Surrogate-model predictions

* FeSi(100)/AuBr(001) interface: surrogate r²SCAN+rVV10 ideal work of separation 0.95 J/m^2